tetragonal Bi2 Ce4 O6 Se3 in I4̄m2, #119, Seᵢ migration, path: the easiest
functional: ML-r2SCAN+rVV10 on a learned potential's paths
migration barrier: 0.46 eV

hexagonal Mn5 O12 Ti1 in P6̄2m, #189
functional: ML-r2SCAN+U and HSE06
electronic permittivity: 6.42

NbMoPt4 in Pmmm
functional: ML-r2SCAN
bulk modulus: 282 GPa

Ca2Al2Tl in P4/mbm, (210) surface
functional: ML-r2SCAN
work function: 3.42 eV

a-Ni-As (21 at.% As, balance Ni)
functional: ML-r2SCAN+rVV10
remark: a learned potential made the glass
Young's modulus: 102 GPa

SiTe2 in P21/c, Al on Si's site
functional: ML-DD-RSH-CAM
remark: further charges may be stable
transition level above valence band (0/-1): 0.31 eV

non-crystalline bismuth aluminum germanium oxide (Bi₀.₅₁Al₀.₄₃Ge₀.₀₆O₁.₅₃)
functional: ML-r2SCAN with HSE06's shift
remark: a learned potential made the glass; this method failed a lab check
estimated Tauc gap: 3.60 eV

Zr2Ni on F-terminated diamond(110)
functional: ML-r2SCAN
interface energy: -3.94 J/m²